Formula & Symmetry & Theory & Remark & Result \\
\hline
NaCl(100)/SrCO3(001) heterojunction & - & ML-r2SCAN+rVV10 with HSE06 band edges & - & VBM of NaCl relative to SrCO3 -0.62 eV \\
CsMnVF6 & No. 74 & ML-r2SCAN+U & - & E_form -3.16 eV per atom \\
Ba2ZnO3(001)/CuBS2(110) stack & - & ML-r2SCAN+rVV10 & this method failed a lab check & work of separation per unit area 0.95 J/m² \\
Ba0.5Sr0.5Zr0.5Sn0.5O3/Ba0.5Pb0.5Zr0.5Hf0.5O3 on Ba0.5Pb0.5Zr0.5Hf0.5O3(001) & - & an ML model of a dielectric-dependent hybrid + spin-orbit coupling & this method failed a lab check & CBM of Ba0.5Pb0.5Zr0.5Hf0.5O3 relative to Ba0.5Sr0.5Zr0.5Sn0.5O3 -1.09 eV \\
Mo(110)/LiH(100) & - & ML-r2SCAN+rVV10 with HSE06 band edges & this method failed a lab check & barrier height Φ_Bn 0.67 eV \\
NiSnF4 & No. 5 & ML-HSE06 hybrid DFT & - & predicted VBM–CBM gap 4.36 eV \\
Sr5Mg4Ti2As2N12 & No. 2 & ML-r2SCAN, averaged at 300 K, over all directions & - & average hole effective mass 2.56 m_0 \\
amorphous SiO2/HfO2 with a mixed-oxide dipole layer (75% Sr, 25% P) & - & ML-r2SCAN meta-GGA & a learned potential made the glass; this method failed a lab check; the HfO2 is largely crystalline & change in threshold voltage -0.944 V \\
Te-Ge-Se glass (17 at.% Ge and 15 at.% Se, balance Te) & - & ML-r2SCAN+rVV10 & a learned potential made the glass & formation energy relative to the pure elements 0.04 eV per atom \\
Rh2InSn3 & Fmm2 & ML-r2SCAN meta-GGA & - & predicted VBM–CBM gap 0.00 eV \\
Am4OBr6 & P63mc & ML-DD-r2SCANH with spin-orbit coupling & - & predicted VBM–CBM gap 2.50 eV \\
(001) Ce3(BO3)S3 surface & No. 2 & ML-r2SCAN+U & - & ionization energy 4.52 eV \\
a-La0.9Zn0.1O1.45–3C-SiC interface & - & ML-r2SCAN with hybrid band edges & a learned potential made the glass; this method failed a lab check & electron injection barrier 2.76 eV \\
VPd2 on β-Ga2O3(001) & - & ML-r2SCAN with HSE06 band edges & this method failed a lab check & barrier height Φ_Bn 0.33 eV \\
MgSiN2(100)/Zn(0001) interface & - & ML-r2SCAN+rVV10 with HSE06 band edges & - & barrier height Φ_Bn 3.12 eV \\
Mg2Al2Te2S3 & No. 47 & ML-r2SCAN+rVV10 & - & hole eff. mass 0.81 m_0 \\